ML estimates for real and hypothetical materials (not calculations).

Calculations on F7LaPb (Pmm2, No. 25) with ML-r2SCAN meta-GGA yield a peak electromechanical coupling k² of the shear thickness mode of 3.3 %. Calculations on PSbSr2Zn (Cmc21, No. 36) with ML-r²SCAN+rVV10 and r²SCAN yield a peak electromechanical coupling k² of the shear thickness mode of 1.1 %. Calculations on NbO6V2Y (R3, No. 146) with ML-r²SCAN+U and HSE06 yield a peak electromechanical coupling k² of the shear thickness mode of 4.3 %. Calculations on Ba(VO)2(PO4)2 (P1) with ML-r²SCAN+U and HSE06 yield a peak electromechanical coupling k² of the shear thickness mode of 3.9 %. Calculations on TaTeI (R3m) with ML-r²SCAN+rVV10 and HSE06 yield a peak electromechanical coupling k² of the shear thickness mode of 0.7 %. Calculations on Ag2F2SSeSr2 (P4mm, No. 99) with ML-r2SCAN meta-GGA yield a peak electromechanical coupling k² of the shear thickness mode of 0.1 %. Calculations on ordered AgGaTe1.5Se0.5 (C2, No. 5) with ML-r²SCAN+rVV10 and r²SCAN yield a peak electromechanical coupling k² of the shear thickness mode of 0.7 %. Calculations on ordered CdTe0.5Se0.5 (I-42d, No. 122) with ML-r²SCAN+rVV10 and r²SCAN yield a peak electromechanical coupling k² of the shear thickness mode of 1.1 %. With ML-r²SCAN+rVV10 and r²SCAN, we obtain for KPrSbSe4 (P21) a peak electromechanical coupling k² of the shear thickness mode of 1.1 %. With ML-r2SCAN meta-GGA, we obtain for GeNaS7Sm3 (P21, No. 4) a peak electromechanical coupling k² of the shear thickness mode of 14.3 %. Calculations on AlGaSTe3Zn (P1, No. 1) with ML-r²SCAN+rVV10 and r²SCAN yield a peak electromechanical coupling k² of the shear thickness mode of 0.4 %. With ML-r2SCAN meta-GGA, we obtain for CaN10Si7 (Pc, No. 7) a peak electromechanical coupling k² of the shear thickness mode of 3.8 %.